Output of a DFT surrogate for known or invented materials (not first-principles results).

Crystal, Symmetry, Case, Theory, Result
ordered Mg0.5Cd0.5Te, Pna2_1, carriers: holes, "ML-HSE06 with spin-orbit coupling where it matters, averaged at 300 K, over all directions", mean hole mass in HSE06 0.9 mₑ
Sr5In2As6, Pbam, -, ML-r2SCAN+rVV10, hole mass 0.5 m_e
CuTa2O6 (copper(II) tantalate), P-1, -, ML-r2SCAN meta-GGA, hole mass 6 m_e
K2Li(SeCN)3, Pna2_1, -, ML-r2SCAN meta-GGA, hole mass 4 m_e
La2AgSbS5, Cmc2_1, -, ML-r2SCAN meta-GGA, hole mass 0.7 m_e
Si2Se3, R-3, -, ML-r2SCAN+rVV10, hole mass 1.6 m_e
Si3Te2As2Se, P1, -, "ML-HSE06 with spin-orbit coupling where it matters, averaged at 300 K, over all directions", mean hole mass in HSE06 0.5 mₑ
VSi2TeAsIr, P2_1/c, -, ML-r2SCAN meta-GGA, hole mass 1.0 m_e
YBi3Cr4O12, Pm, -, ML-r2SCAN+U, hole mass 2.7 m_e
MgGa2F6, C2/c, -, ML-r2SCAN meta-GGA, hole mass 3 m_e
TaB2O7, P-1, -, ML-r2SCAN meta-GGA, hole mass 7 m_e
Mg7Zn4GeO12, P3m1, -, ML-r2SCAN meta-GGA, hole mass 2.4 m_e